{"compound": "orthorhombic ordered BiAs₀.₅P₀.₅", "space_group": "Cccm", "method": "ML-r2SCAN+rVV10", "average interband ε₂ between 800 and 2500 nm": 40.5}
{"compound": "monoclinic Zn₃Au₂Pd₂", "space_group": "C2/m", "method": "ML-r²SCAN", "average interband ε₂ between 800 and 2500 nm": 25.6}
{"compound": "orthorhombic Bi₈Sn₈Y₅Sr₁₅", "space_group": "Cmce", "method": "ML-r2SCAN+rVV10", "average interband ε₂ between 800 and 2500 nm": 7.5}
{"compound": "tetragonal Bi₄AgNi₅", "space_group": "I4", "method": "ML-r²SCAN", "average interband ε₂ between 800 and 2500 nm": 50.0}
{"compound": "orthorhombic Nb₃B₂Se", "space_group": "Cmmm", "method": "ML-r²SCAN", "average interband ε₂ between 800 and 2500 nm": 33.4}
{"compound": "Sc6BiTe3S2", "space_group": "C2/m", "method": "ML-r²SCAN", "average interband ε₂ between 800 and 2500 nm": 18.0}
{"compound": "orthorhombic Zn₁₀Mn₂Y₂Ca₉Ba₂", "space_group": "Immm", "method": "ML-r²SCAN", "average interband ε₂ between 800 and 2500 nm": 37.5}
{"compound": "La2Au3ZnAl4", "space_group": "Pmma", "method": "ML-r²SCAN", "average interband ε₂ between 800 and 2500 nm": 31.0}
{"compound": "tetragonal In₅RhBa", "space_group": "P4/mmm", "method": "ML-r²SCAN", "average interband ε₂ between 800 and 2500 nm": 40.5}
{"compound": "Si8Ag3Ge4Ru15", "space_group": "C2/m", "method": "ML-r²SCAN", "average interband ε₂ between 800 and 2500 nm": 28.5}
{"compound": "CaAs4Pd6", "space_group": "P63/mcm", "method": "ML-r²SCAN", "average interband ε₂ between 800 and 2500 nm": 41.9}
{"compound": "orthorhombic NiIr₂Mg₃Y₂La", "space_group": "Amm2", "method": "ML-r²SCAN", "average interband ε₂ between 800 and 2500 nm": 43.7}
{"compound": "triclinic SrCu₄Pt₄", "space_group": "P-1", "method": "ML-r²SCAN", "average interband ε₂ between 800 and 2500 nm": 39.2}
{"compound": "hexagonal Zn₂TeAl₃", "space_group": "P6₃/mmc", "method": "ML-r²SCAN", "average interband ε₂ between 800 and 2500 nm": 76.2}
{"compound": "monoclinic BiLa₆As₂S₃", "space_group": "C2/m", "method": "ML-r2SCAN+rVV10", "average interband ε₂ between 800 and 2500 nm": 6.0}
{"compound": "tetragonal Os₂HoSi₂", "space_group": "I4/mmm", "method": "ML-r²SCAN", "average interband ε₂ between 800 and 2500 nm": 26.2}
{"compound": "hexagonal Pd₃SnCu₂Ga₆Ca₆", "space_group": "P-6m2", "method": "ML-r2SCAN+rVV10", "average interband ε₂ between 800 and 2500 nm": 35.5}
{"compound": "hexagonal In₃AuTi₁₂", "space_group": "P-62m", "method": "ML-r²SCAN", "average interband ε₂ between 800 and 2500 nm": 44.3}
{"compound": "La4Ga2Si5", "space_group": "P2/m", "method": "ML-r²SCAN", "average interband ε₂ between 800 and 2500 nm": 30.7}
{"compound": "GeCaLa2Ba4", "space_group": "P2/m", "method": "ML-r2SCAN+rVV10", "average interband ε₂ between 800 and 2500 nm": 27.3}
{"compound": "La2Mg7", "space_group": "Cmcm", "method": "ML-r²SCAN", "average interband ε₂ between 800 and 2500 nm": 54.0}
{"compound": "La5Bi4Se", "space_group": "Immm", "method": "ML-r2SCAN+rVV10", "average interband ε₂ between 800 and 2500 nm": 4.2}
{"compound": "tetragonal Au₁₂Pd₃Pt", "space_group": "P4/mmm", "method": "ML-r²SCAN", "average interband ε₂ between 800 and 2500 nm": 13.5}
{"compound": "rhombohedral HgGa₂Au₄Ca", "space_group": "R-3m", "method": "ML-r²SCAN", "average interband ε₂ between 800 and 2500 nm": 43.2}